Estimates, from a fitted model

Columns: ML-estimated thermal conductivity [W/(m K)]; ML-estimated Debye temperature [K]; ML-estimated Young's modulus [GPa]
KScSe2: 2.75, 277, 68
Cs0.41Ba0.59Fe2Se3: 1.31, 183, 34.9
TiC4H8Br4: 1.75, 187, 13.2
TiGeTe3: 1.26, 192, 46.2
Al2GeO5: 8.5, 723, 240
Rb2Tb3Cr3Se10: 0.85, 205, 57
LiLaSeO: 3.43, 315, 92
Si3Rh2S9: 9.1, 307, 62
Gd2.95Pb0.05Fe5O12: 4.32, 491, 181
K0.7Na0.3GdW2O8: 2.81, 315, 93
BaNbAu: 3.84, 159, 57
AgI0.6Cl0.4: 0.183, 108, 16.2
Gd0.06Pr0.94AsO3: 1.95, 356, 109
Al0.95Ga0.05VNi2: 12.0, 348, 156
CaBBr5: 0.82, 138, 16.6
Ba4Ca(ReO6)2: 1.55, 329, 124
GdGa2SbAs2: 2.43, 261, 87
ZrMo3: 72, 392, 226
NiSb3: 21.3, 239, 105
NdMg2Ru2: 16.9, 242, 86
Na5HoPb4Cl16: 0.454, 172, 23.9
CuBiSBr2: 0.73, 173, 39.0
Zn2.08Cd0.92P2: 2.07, 287, 81
Cu1.5Ag0.5ZrTe3: 0.96, 183, 54